Surrogate-model predictions for known or invented materials (not calculations)

C2H8Cl3MnN (P2_1/c) | ML-r2SCAN and r2SCAN+rVV10 | electronic dielectric constant: 2.72